Estimates for ideal, clean interfaces

- F-43m BeTe(110) on Pna21 BiInO3(100): ML-estimated r2SCAN+rVV10 work of separation 1.6 J/m^2
- P4/nmm LaOF(001) on P63mc CdS(10-10): ML-estimated r2SCAN+rVV10 work of separation 0.7 J/m^2